ML estimates for materials that may not exist (not first-principles results).

When monoclinic Zn2GeF8 (C2/m) (T = 300 K) is calculated with ML-r2SCAN, the κ_lat without phonon-isotope scattering is 3.5 W/m·K. We ran ML-r2SCAN+rVV10 on amorphous Si52B36Ge12 oxynitride with 16% N (remark: a learned potential made the glass) and found that its mass density ρm is 2.40 g/cc.